Estimates for ideal, clean interfaces

P21/m Nb2Se3(10-1) on I41md NbP(101); ML-r2SCAN+rVV10; W_sep: 0.91 J/m²
Pd(110) [Fm-3m] grown on TaIr3(111) [Pm-3m]; ML-r2SCAN+rVV10; W_sep: 4.19 J/m²
Gd2BiO2(101) [I4/mmm] grown on SrIn2P2(0001) [P6_3/mmc]; ML-r2SCAN+rVV10 (remark: this method failed a lab check: work of separation); W_sep: 1.07 J/m²
Im-3m Li(100) on P6/mmm NbB2(11-20); ML-r2SCAN+rVV10; W_sep: 2.56 J/m²
NbP(103) [I4_1md] grown on Ti2GaN(0001) [P6_3/mmc]; ML-r2SCAN+rVV10; W_sep: 4.39 J/m²
Mg(0001) [P6_3/mmc] grown on YSi2(103) [I4_1/amd]; ML-r2SCAN+rVV10; W_sep: 1.38 J/m²
YGe3(021) [Cmcm] grown on Cu(100) [Fm-3m]; ML-r2SCAN+rVV10; W_sep: 2.3 J/m²
Ir2Si(100) [Pnma] grown on SiS2(010) [Ibam]; ML-r2SCAN+rVV10 (remark: this method failed a lab check: work of separation); W_sep: 1.36 J/m²
Im-3m Ir3Ge7(110) on Im-3 IrAs3(110); ML-r2SCAN+rVV10 (remark: this method failed a lab check: work of separation); W_sep: 2.33 J/m²
Fm-3m Ni(111) on Pm-3m TiTc(100); ML-r2SCAN+rVV10; W_sep: 4.59 J/m²
Fm-3m Pd(111) on P-3m1 Ta2C(10-10); ML-r2SCAN+rVV10; W_sep: 5.54 J/m²
Pt(111) [Fm-3m] grown on SrCl2(111) [Fm-3m]; ML-r2SCAN+rVV10 (remark: this method failed a lab check: work of separation); W_sep: 0.81 J/m²
Fm-3m LaBi(100) on R-3m RbSmO2(10-14); ML-r2SCAN+rVV10 (remark: this method failed a lab check: work of separation); W_sep: 0.62 J/m²
Fm-3m Mg2Sn(110) on Fddd InOF(100); ML-r2SCAN+rVV10; W_sep: 2.09 J/m²
LiPd(0001) [P-6m2] grown on Al4C3(0001) [R-3m]; ML-r2SCAN+rVV10 (remark: this method failed a lab check: work of separation); W_sep: 1.63 J/m²
W(110) [Im-3m] grown on ZnSe(111)B [F-43m]; ML-r2SCAN+rVV10 (remark: this method failed a lab check: work of separation); W_sep: 2.2 J/m²